# Properties predicted by machine learning for materials that may not exist (not first-principles results)

According to ML-r2SCAN+U, Na2Mn3CuC6O18 (#72) has a distance to the next valence band of its spin of 0.016 eV. At the ML-r²SCAN level, BaRuUO6 (#149) shows a distance to the next valence band of its spin of 0.573 eV.